Approximate values: calculated results with some random noise added.

We consider B on Be's site in wurtzite BeO (P63mc) (remark: B_Be(-4) can rearrange into a lower defect; B_Be(-4) may not be converged), for which the approximate HSE06 (−3/−4) defect level below the bottom of the conduction band is about 1.36 eV.
As for the In0.5Al0.5As/InP(001) interface, the valence band offset ΔEv (positive if lower in InP) with approximate r2SCAN comes out at 0.2 eV.
Question: For the Se-for-Si substitution at plane 2, site 2 (4-fold coordinated by Si) in a-Ti0.33Si0.67-on-Si contact sample 1, what is the electron injection barrier shift in approximate r²SCAN (VASP, relaxed)? Answer: -0.10 eV.
The short answer is that the approximate r2SCAN upper bound on the 3D migration barrier for O migration by the interstitial mechanism in TiSi2 (Fddd, C54) is 0.5 eV.
